Machine-learning estimates, not calculations

{"formula": "orthorhombic SrSn(111) grown on cubic FeRh(100)", "xc": "surrogate r²SCAN+rVV10", "work of interfacial separation [J m⁻²]": 2.38}
{"formula": "Fm-3m Th(110) on Pnma PrScO3(001)", "xc": "surrogate r²SCAN+rVV10", "remark": "this method failed a lab check: work of separation", "work of interfacial separation [J m⁻²]": 1.73}
{"formula": "orthorhombic TiGe2(010) grown on monoclinic ZrS3(001)", "xc": "surrogate r²SCAN+rVV10", "remark": "this method failed a lab check: work of separation", "work of interfacial separation [J m⁻²]": 0.42}
{"formula": "hexagonal Sr3GaN3(10-11) grown on tetragonal HfO2(101)", "xc": "surrogate r²SCAN+rVV10", "work of interfacial separation [J m⁻²]": 1.1}
{"formula": "hexagonal Be(0001) grown on hexagonal CdS(0001)B", "xc": "surrogate r²SCAN+rVV10", "remark": "this method failed a lab check: work of separation", "work of interfacial separation [J m⁻²]": 1.19}
{"formula": "I4/mcm Hf2Ge(112) on P6/mmm LaZn5(0001)", "xc": "surrogate r²SCAN+rVV10", "work of interfacial separation [J m⁻²]": 3.55}
{"formula": "interface between Ti(0001) and tungsten carbide-structured MoC(10−11)", "xc": "surrogate r²SCAN+rVV10", "remark": "this method has passed no lab check, and failed one on pairs that react", "work of separation (WoS) [J m⁻²]": 4.94}
{"formula": "Pm-3m TiTc(100) on P-31c Ti6O(10-10)", "xc": "surrogate r²SCAN+rVV10", "work of interfacial separation [J m⁻²]": 5.52}
{"formula": "tetragonal ZrSiS(001) grown on orthorhombic ZrSi(001)", "xc": "surrogate r²SCAN+rVV10", "work of interfacial separation [J m⁻²]": 1.34}
{"formula": "cubic BaMoO3(111) grown on cubic ScPt3(111)", "xc": "surrogate r²SCAN+rVV10", "work of interfacial separation [J m⁻²]": 4.1}
{"formula": "rhombohedral RbSmS2(0001) grown on trigonal CaMg2Sb2(10-11)", "xc": "surrogate r²SCAN+rVV10", "work of interfacial separation [J m⁻²]": 0.25}
{"formula": "rhombohedral KLaO2(0001) grown on hexagonal MoS2(0001)", "xc": "surrogate r²SCAN+rVV10", "work of interfacial separation [J m⁻²]": 0.29}
{"formula": "interface between Ca(001) and ζ-Fe2N-structured W2C(101)", "xc": "surrogate r²SCAN+rVV10", "remark": "this method has passed no lab check, and failed one on pairs that react", "work of separation (WoS) [J m⁻²]": 2.34}
{"formula": "orthorhombic ScSi(010) grown on hexagonal AlTi4N3(0001)", "xc": "surrogate r²SCAN+rVV10", "work of interfacial separation [J m⁻²]": 2.92}
{"formula": "tetragonal TaRu(101) grown on hexagonal Zr2N2S(0001)", "xc": "surrogate r²SCAN+rVV10", "remark": "this method failed a lab check: work of separation", "work of interfacial separation [J m⁻²]": 3.21}
{"formula": "tetragonal Ba2Nb5O9(001) grown on cubic Li(111)", "xc": "surrogate r²SCAN+rVV10", "work of interfacial separation [J m⁻²]": 2}
{"formula": "tetragonal CuAu(110) grown on monoclinic TiO(201)", "xc": "surrogate r²SCAN+rVV10", "work of interfacial separation [J m⁻²]": 2.48}
{"formula": "P21/c MoO2(010) on R-3c InF3(01-12)", "xc": "surrogate r²SCAN+rVV10", "remark": "this method failed a lab check: work of separation", "work of interfacial separation [J m⁻²]": 1.51}
{"formula": "tetragonal ZnSb2O6(100) grown on cubic CdO(100)", "xc": "surrogate r²SCAN+rVV10", "work of interfacial separation [J m⁻²]": 0.83}
{"formula": "Fm-3m Co2FeAl(100) on R-3m Bi(0001)", "xc": "surrogate r²SCAN+rVV10", "work of interfacial separation [J m⁻²]": 1.79}
{"formula": "Cmcm NiB(010) on Cmcm CaAg(010)", "xc": "surrogate r²SCAN+rVV10", "work of interfacial separation [J m⁻²]": 2.01}
{"formula": "cubic Rh(111) grown on tetragonal Pd4Se(100)", "xc": "surrogate r²SCAN+rVV10", "work of interfacial separation [J m⁻²]": 3.57}
{"formula": "interface between Mg(0001) and rock salt-structured TiC(110)", "xc": "surrogate r²SCAN+rVV10", "remark": "this method has passed no lab check, and failed one on pairs that react", "work of separation (WoS) [J m⁻²]": 2.9}
{"formula": "rhombohedral Th3N4(0001) grown on monoclinic PbTi3O7(001)", "xc": "surrogate r²SCAN+rVV10", "work of interfacial separation [J m⁻²]": 2.33}